Estimates, from a fitted model

# ML-estimated thermal conductivity k [W m⁻¹ K⁻¹]; ML-estimated Debye characteristic temperature [kelvin]; ML-estimated atomic volume [Å³/atom]; ML-estimated formation enthalpy [eV/at.]
cadmium peroxide = 5.7 370 12.43 -0.8
magnesium chloride fluoride = 5.9 425 16.23 -3.0
Sn2Cd3Ca2P6 = 1.83 289 23.0 -0.51
Ho0.9Tb2.1NiSi2 = 2.41 313 21.2 -0.8
Al7Se10 = 1.97 267 24.6 -1.2
SrLiS = 6.9 317 22.9 -1.6
ErAsPd = 2.19 261 18.88 -1.2
Rb0.6K0.4Br (Fm-3m) = 1.81 144 39.2 -2.0